Surrogate-model predictions

Formula, Method, Remark, W_sep [J/m²]
ScSe(100) [Fm-3m]/NiB(010) [Cmcm] interface, ML-estimated r2SCAN+rVV10, -, 1.67
Hf2Ge(112) [I4/mcm]/Ho(0001) [P6_3/mmc] interface, ML-estimated r2SCAN+rVV10, -, 3.07
Be(0001) [P6_3/mmc]/LaPd3(111) [Pm-3m] interface, ML-estimated r2SCAN+rVV10, -, 2.97
ZrB12(100) [Fm-3m]/ZnP2(001) [P4_32_12] interface, ML-estimated r2SCAN+rVV10, this method failed a lab check: work of separation, 2.32